Predictions of a model fitted to DFT for real and hypothetical materials.

We ran ML-r²SCAN with HSE06 band edges on Mg2Au on AlGaN2(0001) (remark: this method failed a lab check) and found that its n-SBH is 1.69 eV. We ran ML-r²SCAN+rVV10 on glassy W16.4Ti11.4O72.1 (remark: a learned potential made the glass) and found that its E is 51.7 GPa.